formula & symmetry & system & functional & remark & result \\
\hline
film of Ag$_3$PS$_4$ (110) on SrMg (100) & - & - & ML-r2SCAN+rVV10 & this method failed a lab check & work of separation 2.18 J/m² \\
cubic V(110) surface & Im-3m & - & ML-RPBE & - & adsorption energy of OH by RPBE -1.73 eV \\
Hf2ScTi & Cmcm & (131) surface & ML-DFT-r2SCAN & - & surface energy 1.78 J/m² \\
orthorhombic LaFeO$_3$(101) surface & Pnma & from the bulk band edges & ML-r2SCAN+U & - & ionization energy 5.07 eV \\
film of La$_2$Hf$_2$O$_7$ (110) on BiNbO$_4$ (010) & - & - & ML-r2SCAN+rVV10 & this method failed a lab check & work of separation 0.95 J/m² \\
monoclinic LiFeSb & P2$_1$/m & - & ML-DFT-r2SCAN & - & predicted band gap 0.00 eV \\
amorphous SiO2/HfO2 with an oxide layer of 75% Ho and 25% Gd & - & - & ML-DFT-r2SCAN & a learned potential made the glass; this method failed a lab check; the HfO2 is largely crystalline & threshold shift -0.367 V \\
triclinic PtHfTeSe$_6$ & P1 & As incorporated on the Te sublattice (AsTe) & ML-DFT-HSE06 & further charges may be stable & transition level above valence band (0/-1) 0.12 eV \\
Lu15GaO16Te8 & Cm & - & ML-GW (G₀W₀@r2SCAN) & - & predicted band gap 2.07 eV \\
Ni$_3$Ge/c-BN (001) Schottky junction & - & - & ML-r2SCAN with HSE06 band edges & this method failed a lab check & electron barrier 3.47 eV \\
(Mo,Tl)O$_x$-inserted amorphous SiO$_2$/HfO$_2$ (inserted cations: 50% Mo, 50% Tl) & - & - & ML-DFT-r2SCAN & a learned potential made the glass; this method failed a lab check; the HfO2 is largely crystalline & threshold shift -0.777 V \\
tetragonal Mg$_2$Zn$_3$TeS$_4$ & I-4m2 & Br incorporated on the Te sublattice (BrTe) & ML-r2SCAN with HSE06 band edges & further charges may be stable & transition level above valence band (+1/0) 2.38 eV \\
triclinic Ca$_{16}$CoSi$_7$O$_{32}$ & P1 & - & ML-DFT-r2SCAN & - & electron effective mass 40 electron masses \\
amorphous TaNbLaO$_x$ (Ta:Nb:La = 60:30:10) & - & - & ML-r2SCAN+rVV10 & a learned potential made the glass & density 6.42 g/cm³ \\
monoclinic C$_4$H$_4$N$_4$Cl$_2$ & P2$_1$/c & - & ML-r2SCAN+rVV10 & - & shear modulus 6.7 GPa \\
Dy2ZnS4 & Fd-3m & neutral S vacancy, S-rich & ML-DFT-r2SCAN & - & formation energy 3.67 eV \\
ZnInTe & Imm2 & - & ML-r2SCAN+rVV10 & - & predicted band gap 0.00 eV \\
monoclinic K$_2$U$_2$FeCu$_2$S$_9$ & C2 & - & ML-DFT-HSE06 & - & formation energy -1.17 eV per atom \\
Ba0.5Pb0.5Hf0.5Sn0.5O3/BaSnO3 on KTaO3(001) & - & - & an ML model of a dielectric-dependent hybrid+SOC & this method failed a lab check & electron barrier from the first layer into the second -1.55 eV \\
monoclinic Bi$_2$FeCrO$_6$(21-1) surface & P2$_1$/c & - & ML-DFT-r2SCAN & - & ionization energy 4.93 eV \\
LaOBr (001) on top of Zn$_3$Mo$_2$O$_9$ (001) & - & - & ML-r2SCAN+rVV10 with HSE06 band edges & - & valence offset (film less substrate) -0.51 eV \\
rhombohedral Rb$_4$Sc$_3$SbS$_8$ & R-3m & - & ML-r2SCAN+rVV10 & - & electron effective mass 0.89 electron masses \\
tetragonal YbBi$_2$O$_4$I & P4/mmm & - & ML-DFT-r2SCAN & without LO-TO splitting & highest zone-center phonon 531 cm⁻¹ \\
amorphous As oxynitride with 32% N & - & - & ML-DFT-r2SCAN & a learned potential made the glass & formation energy -1.26 eV/atom \\
MgCu(SeO4)2 & P-1 & - & ML-DFT-r2SCAN & - & hole mass 9.2 m_e \\
tetragonal MnMg$_4$Te$_{11}$(100) surface & I4/mmm & - & ML-RPBE & - & adsorption energy of H by RPBE 0.46 eV \\
Sr2O(SO4) & C2/m & (11-3) surface, from the bulk band edges & ML-DFT-HSE06 & - & ionization energy 6.10 eV \\
Pt2GeO6 & P2/m & (10-1) surface & ML-DFT-r2SCAN & - & ionization energy 7.04 eV \\
PtZn/InGaAs$_2$ (110) Schottky junction & - & - & ML-DFT-r2SCAN & - & interface energy 0.81 J/m² \\
monoclinic MgV$_2$O$_6$ & C2/m & Be incorporated on the Mg sublattice ($\mathrm{Be_{Mg}}$) & ML-DFT-HSE06 & further charges may be stable & transition level above valence band (0/-1) 3.85 eV \\
monoclinic Ba$_4$HfRu$_3$O$_{12}$ & C2/m & - & ML-DFT-r2SCAN & - & electron effective mass 7.0 electron masses \\
Li5HfSn3AuO12 & Fdd2 & (110) surface, from the bulk band edges & ML-DFT-HSE06 & - & ionization energy 7.29 eV \\